formula; method; remark; result
LaLu0.75Al0.25O3/NaSb0.5Ta0.5O3 interface, pseudomorphic on NaSbO3(001); an ML model of a dielectric-dependent hybrid with spin–orbit coupling; this method failed a lab check; Ev(LaAl0.25Lu0.75O3) - Ev(NaTa0.5Sb0.5O3) 1.3 eV
β-Ga0.5Al1.5O3/β-Ga2O3 interface, pseudomorphic on β-Al0.75In0.25GaO3(010); an ML model of a dielectric-dependent hybrid with spin–orbit coupling; this method failed a lab check; Ev(β-Al1.5Ga0.5O3) - Ev(β-Ga2O3) -0.1 eV
PbTiO3/SrTi0.25Hf0.75O3 interface, pseudomorphic on NaNbO3(001); an ML model of a dielectric-dependent hybrid with spin–orbit coupling; this method failed a lab check; Ev(PbTiO3) - Ev(SrHf0.75Ti0.25O3) 1.5 eV
Y0.5La0.5ScO3/LaScO3 interface, pseudomorphic on K0.5Na0.5Ta0.75Nb0.25O3(001); an ML model of a dielectric-dependent hybrid with spin–orbit coupling; this method failed a lab check; Ev(La0.5Y0.5ScO3) - Ev(LaScO3) -0.1 eV
CaSnO3/LaScO3 interface, pseudomorphic on BiScO3(001); an ML model of a dielectric-dependent hybrid with spin–orbit coupling; this method failed a lab check; Ev(CaSnO3) - Ev(LaScO3) -0.8 eV
β-Al0.25In0.25Ga1.5O3/β-In0.5Al0.5GaO3 interface, pseudomorphic on β-Al0.75Ga1.25O3(001); an ML model of a dielectric-dependent hybrid with spin–orbit coupling; this method failed a lab check; Ev(β-Al0.25In0.25Ga1.5O3) - Ev(β-Al0.5In0.5GaO3) -0.2 eV
Sr0.5Ca0.5Zr0.75Ti0.25O3/La0.5Bi0.5Al0.25Sc0.75O3 on LaGa0.5Sc0.5O3(001); an ML model of a dielectric-dependent hybrid with spin–orbit coupling; this method failed a lab check; Ev(Sr0.5Ca0.5Zr0.75Ti0.25O3) - Ev(La0.5Bi0.5Al0.25Sc0.75O3) -1.1 eV
SrTi0.5Sn0.5O3/LaScO3 interface, pseudomorphic on KNbO3(001); an ML model of a dielectric-dependent hybrid with spin–orbit coupling; this method failed a lab check; Ev(SrSn0.5Ti0.5O3) - Ev(LaScO3) -0.3 eV